Values estimated by a neural network for real and hypothetical materials.

formula, method, remark, result
Mo₃Si/F-terminated diamond(100) stack, ML-r²SCAN with HSE06 band edges, this method failed a lab check, electron barrier 1.05 eV
Fm-3m NaF(100) on Pa-3 PtAs2(100), ML-r²SCAN+rVV10, this method failed a lab check, work of separation 0.25 J/m²